At the ML-r²SCAN level, Sr2TaCuPt3Rh (P-4) shows an ωp of 3.05 eV.

At the ML-r²SCAN level, Al–Hf–P–Mg–O glass (10 at.% Al, 9.6 at.% Hf, 9.3 at.% P, 6.8 at.% Mg and 64.3 at.% O) (remark: a learned potential made the glass) shows a static dielectric constant ε0 of 9.3.

According to ML-r²SCAN, Cd2Se5Ga2 (P-1) has a predicted electronic band gap of 1.37 eV.

According to ML-r2SCAN+U+rVV10, orthorhombic ZnSb2Xe4F20 (Pnma) has a predicted electronic band gap of 3.30 eV.

At the ML-r²SCAN level, cubic Ba4Rh6O19 (111) (I23) shows a work function Φ of 4.93 eV.

At the ML-HSE06 + SOC level, AlAs0.5P0.5/Al0.875Ga0.125As0.0625P0.9375 on GaAs(001) (remark: this method failed a lab check) shows a barrier height for electrons going from AlAs0.5P0.5 to Al0.875Ga0.125As0.0625P0.9375 of -0.13 eV.

At the ML-r²SCAN level, a neutral Cr vacancy in tetragonal CrGeTe (P4/nmm) (Cr-rich) shows a defect formation energy of 0.97 eV.

At the ML-HSE06 level, amorphous Si90Ta6Ti4 oxynitride with 33% N (remark: a learned potential made the glass) shows a predicted band gap Eg including band-tail states of 3.31 eV.

At the ML-r²SCAN level, monoclinic LiLa2YV2O8F4 (P2/c) shows an E_f of -3.49 eV per atom.

According to ML-r2SCAN with HSE06's shift, amorphous Hf51La43Ta6 oxide (remark: a learned potential made the glass; this method failed a lab check) has a predicted optical gap E_opt from Tauc extrapolation of 5.30 eV.

According to ML-r²SCAN, Ta3Fe4Sb (R3) has a predicted electronic band gap of 0.00 eV.

According to ML-r2SCAN+rVV10 with HSE06 band edges, SnSe2 monolayer on an As(0001) electrode (remark: this method failed a lab check) has a barrier height ΦBn of 0.13 eV.

At the ML-r2SCAN+rVV10 with HSE06 band edges level, C2/c Y2MoO6(100) on R-3m La2GeI2(0001) shows a barrier height for holes going from Y2MoO6 to La2GeI2 of -1.70 eV.

At the ML-r2SCAN+rVV10 with HSE06 band edges level, a film of cubic KCl(100) on orthorhombic Sr2Nb2O7(010), lattice match 2 shows a barrier height for holes going from KCl to Sr2Nb2O7 of -0.18 eV.

At the ML-r²SCAN level, tetragonal LiAg23(PO4)8 (102) (I-4) shows a surface energy σ of 0.52 J/m2.

At the ML-r2SCAN+rVV10 level, cubic Rb3TaSe4 (I-43m) shows an electron effective mass m* of 1.14 m0.